Estimates for ideal, clean interfaces

Formula & Functional & Remark & Work of interfacial separation [J/m^2] \\
\hline
R$\bar{3}$m MoB$_{2}$ (10$\bar{1}$4) on top of P$\bar{3}$m1 La$_{2}$O$_{2}$Se (01$\bar{1}$1) & surrogate r²SCAN+rVV10 & this method failed a lab check: work of separation & 1.3 \\
Fm$\bar{3}$m Ba$_{2}$MgWO$_{6}$ (100) on top of I$\bar{4}$ Cu$_{2}$ZnSnSe$_{4}$ (100) & surrogate r²SCAN+rVV10 & - & 0.6 \\
I4/mmm TiAl$_{3}$ (112) on top of P$\bar{4}$3m Cu$_{3}$VS$_{4}$ (110) & surrogate r²SCAN+rVV10 & this method failed a lab check: work of separation & 1.4 \\
Fm$\bar{3}$m Ni (111) on top of R$\bar{3}$m Ti$_{8}$C$_{5}$ (01$\bar{1}$2) & surrogate r²SCAN+rVV10 & - & 3.9 \\
Pm$\bar{3}$m ScPt (110) on top of Immm K$_{2}$PtS$_{2}$ (001) & surrogate r²SCAN+rVV10 & this method failed a lab check: work of separation & 0.4 \\
Fd-3m MgIn2S4(100) on P-43m Cu3VS4(100) & surrogate r²SCAN+rVV10 & - & 0.6 \\
P6$_{3}$/mmc Ru (0001) on top of P6/mmm Li$_{3}$N (10$\bar{1}$0) & surrogate r²SCAN+rVV10 & this method failed a lab check: work of separation & 1.6 \\
Fm$\bar{3}$m InTe (111) on top of Fd$\bar{3}$m Si (110) & surrogate r²SCAN+rVV10 & this method failed a lab check: work of separation & 1.5 \\